Estimates, from a fitted model

ML-estimated band gap [electronvolts]:
Ge0.986Sb0.014O2, 4.66
Sr6Ca7H26, 3.84
CsSmCd0.98Zn0.02Se3, 2.46
BaSrSi, 0.82
NdSrNiO3, 1.38
Ti2LiNi3O6, 1.20
K2Ga2SnS6, 2.63
orthorhombic BaHg0.75Zn0.25GeSe4 (Ama2, #40), 2.42
RbPbCO3F, 4.30
Rb0.75Cs0.25NdS2, 3.60
CsKCl2, 8.18
Cd0.1Zn0.9Se, 2.52
Cs8Fe6Sb4O19, 2.26
VMgHBaO5, 3.42
Sc0.15Er0.85Ni0.96Sb, 0.16
NbCu2.25Cs0.75Se4, 2.07
BaGe0.6As2.4, 0.77
Zr1.7112Sn0.1488CuS4, 1.18
orthorhombic Ba2GdInO5 (Cmc2_1, #36), 3.87
Rb2SnBr5.23I0.77, 2.18
Bi1.97Ge0.03Te2S, 0.30
Cs3Tb0.17P1.83Br9, 2.68
Cr2SiO3, 2.32
orthorhombic BaCu2O3 (Pmmn, #59), 1.14